# Values estimated by a neural network for known or invented materials (not calculations)

When Ba2LuNdTe5 (space group Cmc2_1) is calculated with ML-r²SCAN+rVV10, the universal anisotropy index is 0.6.
When ZnSF (space group C2/m) is calculated with ML-r2SCAN meta-GGA, the distance to the next valence band is 0.83 eV.
We ran ML-r²SCAN+U on K3AlF6 (space group P-1) and found that its electron density of states mass is 0.6 m_e.
When TaRh5Ga4 (space group P4/mmm) is calculated with ML-r2SCAN meta-GGA, the permittivity at 633 nm (ε1) is 1.